Estimates, from a fitted model

# ML-estimated band gap [eV]; ML-estimated energy of formation [eV atom⁻¹]; ML-estimated thermal conductivity κ [W/m·K]; ML-estimated Debye temperature [kelvin]
BaTbZn₃Fe₂P₅: 0.65 -0.79 1.77 346
Cu₃NbS₃.₉Te₀.₁: 2.5 -0.71 3.62 287
thallium copper aluminum selenide Tl₀.₀₃₅₇Cu₀.₈₅₆₃Al₅.₅₀₃Se₇.₆₀₅: 2.6 -1.0 2.13 255
Yb₂ZnFe₃PO₁₁: 2.5 -2.5 3.09 432
tetragonal Tl₆SCl₄ (P4/mnc): 2.4 -0.9 0.389 110
OsP3 (Im-3): 0.8 -0.58 25.2 493
barium zinc sulfide Ba₀.₇Zn₀.₃S: 3.2 -2.0 1.18 254
ReSbClF₃: 2.6 -1.7 0.96 162